# Neural-network predictions for known or invented materials

ML-r2SCAN+rVV10 run on orthorhombic Sr5NbSe2O11 in #59 finished: bulk elastic modulus = 88 GPa